CsPr2Y3Te6 (space group P-6)
functional: ML-r2SCAN+rVV10
Im ε_inter at ħω = 1 eV: 9